Properties predicted by machine learning (not simulated directly)

P4/nmm LiOH(001) on Pm-3m TlCl(110)
functional: ML-r2SCAN+rVV10 with HSE06 band edges
valence band offset (LiOH relative to TlCl): -1.2 eV

Ru6Ag5Pt2Al2Ge3 (No. 123)
functional: ML-DFT-PBEsol
electrical resistivity at 300 K: 16 μΩ-cm

fcc Ag(100)/orthorhombic BaZnF4(110), coincidence cell 2
functional: ML-r2SCAN+rVV10
remark: this method failed a lab check
ideal work of separation: 0.6 J/m^2

CoSn2 on 4H-SiC(000-1)
functional: ML-r2SCAN with HSE06 band edges
remark: this method failed a lab check
Ec − EF at the interface: 1.6 eV

glassy GaSnZnOx (Ga:Sn:Zn = 37:36:27)
functional: ML-DFT (r2SCAN)
remark: a learned potential made the glass
DC dielectric constant: 14

amorphous Bi30Ga26Mo24Zr20 oxide
functional: ML-r2SCAN+rVV10
remark: a learned potential made the glass
Young's modulus of elasticity: 65 GPa

LaAgAs (No. 160)
functional: ML-DFT (r2SCAN)
compression modulus: 73 GPa

Bi4Ti3Te12 (No. 7), point defect Cl_{Te}, Δμ at the growth limit of lowest defect ΔHf
functional: ML-r2SCAN with HSE06 band edges
remark: further charges may be stable
formation energy with the Fermi level at midgap: 0.4 eV

SrZn2O3 (No. 71), point defect Ni_{Sr}, Δμ at the growth limit of lowest defect ΔHf
functional: ML-r2SCAN with HSE06 band edges
remark: further charges may be stable
formation energy with the Fermi level at midgap: 1.7 eV

glassy TiHfYOx (Ti:Hf:Y = 39:31:30)
functional: ML-r2SCAN+rVV10
remark: a learned potential made the glass
Young's modulus of elasticity: 129 GPa

MoS2 monolayer contacted by Y(0001)
functional: ML-r2SCAN+rVV10 with HSE06 band edges
remark: this method failed a lab check
Ec − EF at the interface: 0.5 eV

tetragonal PdS(001)/rhombohedral UO2F2(0001)
functional: ML-r2SCAN+rVV10
remark: this method failed a lab check
ideal work of separation: 0.3 J/m^2

ScVRu2 (P4/mmm), (110) surface
functional: ML-DFT (r2SCAN)
work function: 4.2 eV

ZnB3As3Se (No. 160), point defect Eu_{Zn}, Δμ at the growth limit of lowest defect ΔHf
functional: ML-r2SCAN+rVV10 with HSE06 band edges
remark: further charges may be stable
formation energy with the Fermi level at midgap: 3.1 eV

InS (R3)
functional: ML-DFT (r2SCAN)
estimated band-gap energy: 1.6 eV

Hf3GaO (No. 63)
functional: ML-DFT (r2SCAN)
estimated band-gap energy: 0.0 eV

KTaO3–PbGe0.75Hf0.25O3 heterointerface, strained to LaLuO3 (001)
functional: an ML model of a dielectric-dependent hybrid+SOC
remark: this method failed a lab check
valence band offset (KTaO3 relative to PbHf0.25Ge0.75O3): -0.5 eV

β-AlGa0.75In0.25O3–β-In0.5Al1.5O3 heterointerface, strained to β-Al0.5Ga1.5O3 (010)
functional: an ML model of a dielectric-dependent hybrid+SOC
remark: this method failed a lab check
conduction band offset (β-Al1.5In0.5O3 relative to β-AlIn0.25Ga0.75O3): 0.2 eV

Fe2Pt3Si (No. 227)
functional: ML-DFT (r2SCAN)
compression modulus: 212 GPa

AlAg4PSeS7 (P-4m2)
functional: ML-DFT (r2SCAN)
mh*: 1.0 m₀

orthorhombic CaCl2(010)/orthorhombic Cd2GeAs4(100)
functional: ML-r2SCAN+rVV10
remark: this method failed a lab check
ideal work of separation: 0.4 J/m^2

R3c LiNbO3(11-20) on I4/mmm RbAgO(110)
functional: ML-r2SCAN+rVV10 with HSE06 band edges
valence band offset (LiNbO3 relative to RbAgO): -2.0 eV

ZnSiO3 (No. 15), point defect Cl_{O}
functional: ML-r2SCAN with HSE06 band edges
remark: further charges may be stable
charge-state transition level (0/+) referenced to the VBM: 4.9 eV

In0.125Ga0.875As0.8125P0.1875–Sn0.03125Ge0.96875 heterointerface, strained to Si0.875Ge0.125 (001)
functional: ML-HSE06+SOC
remark: this method failed a lab check
conduction band offset (Ge0.96875Sn0.03125 relative to In0.125Ga0.875As0.8125P0.1875): 0.0 eV